BaBe2Si2S7 (space group Pmn21, No. 31)
functional: ML-r2SCAN
highest longitudinal piezoelectric coefficient g: 38 mV m/N